Estimates, from a fitted model

For each compound: ML-estimated static dielectric constant; ML-estimated bulk modulus K [GPa]
MgTa₂SnO₈, 19 190
Ba₄S₁₅SrTa₄ (P-3m1), 36 49.4
Ba2InSbEu0.0356Tb0.0004O6.054, 18 156
LaFe₄Se₇ClO₂₂, 12 45.7
Ba2Cr1.72Re0.28O6, 22 133
Ba₂PtO₂Cl₂, 11 63
Rb3TeHS4, 7.4 14.6
Ba₂DyNb₀.₉₂Ta₀.₀₈Ce₀.₀₁₈O₆.₀₄, 40 147